crystal & symmetry & functional & static electronic birefringence \\
\hline
K2Li2ThO4 & C2/m, no. 12 & ML-r2SCAN shifted to the HSE06 gap & 0.055 \\
SiH7P7O4 & P-1 & ML-r2SCAN+rVV10 shifted to the HSE06 gap & 0.167 \\
MgTcF6 & R32, no. 155 & ML-r2SCAN+U shifted to the HSE06 gap & 0.0087 \\
paracelsian (barium aluminosilicate) & - & ML-r2SCAN shifted to the HSE06 gap & 0.0065 \\
K4CdUSi4O14 & P-4n2, no. 118 & ML-r2SCAN shifted to the HSE06 gap & 0.0203 \\
NaLiTa2O4 & P-3m1 & ML-r2SCAN shifted to the HSE06 gap & 0.74 \\
ordered LaI0.5Br2.5 & Pm, no. 6 & ML-r2SCAN+rVV10 shifted to the HSE06 gap & 0.056 \\
Li5TiAg5MoO10 & Cm, no. 8 & ML-r2SCAN+U shifted to the HSE06 gap & 0.106 \\
LiInTiS3 & P21/m & ML-r2SCAN shifted to the HSE06 gap with spin–orbit coupling & 0.58 \\
La3PrTl4Cr8O32 & Cm & ML-r2SCAN shifted to the HSE06 gap & 0.034 \\
LiMoSb2O8 & Cmmm, no. 65 & ML-r2SCAN+U shifted to the HSE06 gap & 0.222 \\
Ge8H6N6O5 & P-1 & ML-r2SCAN+rVV10 shifted to the HSE06 gap & 0.062 \\
Ge2Si5H2 & Aem2, no. 39 & ML-r2SCAN shifted to the HSE06 gap & 0.191 \\
SrFe4ZrO7 & P21, no. 4 & ML-r2SCAN+U shifted to the HSE06 gap & 0.047 \\
CsF5 & C2/c, no. 15 & ML-r2SCAN shifted to the HSE06 gap & 0.67 \\
K2Ba3(CN2)4 & P21/c & ML-r2SCAN shifted to the HSE06 gap & 0.246 \\
Cr(VO)4(PO4)4 & P1, no. 1 & ML-r2SCAN+U shifted to the HSE06 gap & 0.227 \\
MgZn2CrN4 & Pmn21, no. 31 & ML-r2SCAN shifted to the HSE06 gap & 0.087 \\
Zr2V2O7 & P1 & ML-r2SCAN+U shifted to the HSE06 gap & 0.103 \\
antimony trichloride difluoride (SbCl3F2) & I-4, no. 82 & ML-r2SCAN+rVV10 shifted to the HSE06 gap & 0.073 \\
CsCo2V2O7Cl & Pma2, no. 28 & ML-r2SCAN+U shifted to the HSE06 gap & 0.055 \\
K2CaMn3I6Br4 & P-31m, no. 162 & ML-r2SCAN+U+rVV10 shifted to the HSE06 gap & 0.035 \\
LaTi3H7 & P21/m, no. 11 & ML-r2SCAN+U shifted to the HSE06 gap & 0.34 \\
Ti15SiO32 & P1, no. 1 & ML-r2SCAN+U shifted to the HSE06 gap & 0.091 \\